Estimates from a network trained on simulations for materials that may not exist

We ran ML-r2SCAN+rVV10 on a neutral Te vacancy in Co3InTe4 (Amm2) (Te-rich) and found that its formation enthalpy is 2.39 eV. When a neutral Pt vacancy in Ba2PtS (R-3m) (Pt-rich) is calculated with ML-DFT-r2SCAN, the formation enthalpy is 1.23 eV. We ran ML-DFT-r2SCAN on a neutral Sb vacancy in Al4Sb3N (P-43m) (Sb-rich) and found that its formation enthalpy is 2.16 eV. We ran ML-DFT-r2SCAN on the V_Cu (q = 0) defect in Cu5Co4Si (P-1) (at the Cu-rich extreme) and found that its formation enthalpy is 1.01 eV. We ran ML-DFT-r2SCAN on the V_Cu (q = 0) defect in PtMgCu2O4 (Cmmm) (at the Cu-rich extreme) and found that its formation enthalpy is 0.93 eV. We ran ML-DFT-r2SCAN on a neutral O vacancy in Rb9Nb7MoO25 (R3m) (O-rich) and found that its formation enthalpy is 4.24 eV. When the Vac_O (q = 0) defect in VCr2BaO6 (Cmcm) (at the O-rich extreme) is calculated with ML-DFT-r2SCAN, the formation enthalpy is 5.01 eV. When the V_N (q = 0) defect in AlNa4NH4 (P3m1) (at the N-rich extreme) is calculated with ML-DFT-r2SCAN, the formation enthalpy is 2.76 eV. When the V_O (q = 0) defect in C6H14O9 (C2/c) (at the O-rich extreme) is calculated with ML-DFT-r2SCAN, the formation enthalpy is 2.69 eV. When the V_O (q = 0) defect in BiLuO3 (R3c) (at the O-rich extreme) is calculated with ML-DFT-r2SCAN, the formation enthalpy is 4.67 eV. We ran ML-DFT-r2SCAN on the V_Ge (q = 0) defect in CaRu3GeZn3Si4 (P6_3/mmc) (at the Ge-rich extreme) and found that its formation enthalpy is 1.05 eV. We ran ML-r2SCAN+rVV10 on the V_Sb (q = 0) defect in AlIn2Sb3 (I-4m2) (at the Sb-rich extreme) and found that its formation enthalpy is 2.74 eV. We ran ML-DFT-r2SCAN on the V_O (q = 0) defect in K2CaO4 (I4_1/a) (at the O-rich extreme) and found that its formation enthalpy is 0.52 eV. We ran ML-DFT-r2SCAN on the V_O (q = 0) defect in H23C24NO5 (R32) (at the O-rich extreme) and found that its formation enthalpy is 2.93 eV. When the V_S (q = 0) defect in In2CuAgS4 (Pc) (at the S-rich extreme) is calculated with ML-r2SCAN+rVV10, the formation enthalpy is 2.11 eV. We ran ML-DFT-r2SCAN on a neutral S vacancy in SrGa2S4 (I422) (S-rich) and found that its formation enthalpy is 3.00 eV. When the Vac_B (q = 0) defect in V2NbB (Cmcm) (at the B-rich extreme) is calculated with ML-DFT-r2SCAN, the formation enthalpy is 3.42 eV. We ran ML-DFT-r2SCAN on the V_O (q = 0) defect in C16H13NO2 (P-1) (at the O-rich extreme) and found that its formation enthalpy is 2.95 eV. We ran ML-r2SCAN+rVV10 on a neutral Na vacancy in Na6SeS5 (P-62m) (Na-rich) and found that its formation enthalpy is 3.13 eV. We ran ML-DFT-r2SCAN on the V_Ga (q = 0) defect in Al2GaInS4 (P-1) (at the Ga-rich extreme) and found that its formation enthalpy is 2.07 eV. We ran ML-DFT-r2SCAN on a neutral B vacancy in ScBi2B4N (P63/m) (B-rich) and found that its formation enthalpy is 2.07 eV. We ran ML-DFT-r2SCAN on a neutral N vacancy in MoZr4N5 (C2/c) (N-rich) and found that its formation enthalpy is 2.06 eV. When a neutral C vacancy in Hf2VC2 (R-3m) (C-rich) is calculated with ML-DFT-r2SCAN, the formation enthalpy is 2.24 eV. We ran ML-r2SCAN+rVV10 on a neutral S vacancy in Al2ZnPb2S6 (Pc) (S-rich) and found that its formation enthalpy is 2.98 eV.